Approximate values: calculated results with some random noise added.

In approximate hybrid DFT (HSE06), the pair binding energy (> 0 is attractive) for p-type limit, E_F = E_v associated with O-site N adjacent to Hf-site La (N_O–La_Hf) in tetragonal HfSiO₄ (I4₁/amd) (remark: La_Hf–N_O(+4) may not be converged; the host may rearrange around La_Hf–N_O(+4); N_O(+5) may not be converged; the host may rearrange around N_O(+5)) is 1.01 eV.
Using approximate r2SCAN+rVV10 with HSE06 band edges, we find that the hole Schottky barrier for Cr₂AlC(0001) (P6₃/mmc) on top of SrZrN₂(101̄4) (R3̄m) (remark: this method failed a lab check: a barrier's change between two metals on one substrate) is 1.31 eV.
The approximate hybrid DFT (HSE06) functional places the segregation energy from bulk Si₀.₅Ge₀.₅ for the Si₀.₅Ge₀.₅/Si(111) heterostructure with an interfacial Ge or Si atom replaced by B (1.95×10¹⁴ per cm²) (remark: the alloy is an ordered stand-in) at about 0.0 eV.
What does approximate hybrid DFT (HSE06) give for the pair binding energy (> 0 is attractive) for S_As (q = +1) + Se_As (q = +1) + 2 e⁻ → (S_As-Se_As) (q = 0) of As-site Se adjacent to As-site S (Se_As–S_As) in zincblende GaAs (remark: the host may rearrange around S_As–Se_As(0))? 0.28 eV.
The table lists the approximate DFT (r2SCAN) segregation energy from bulk In₀.₅Al₀.₅As for C in place of As or P at the interface of In0.5Al0.5As on InP(001) (0.72×10¹⁴ per cm²) as 0.2 eV.
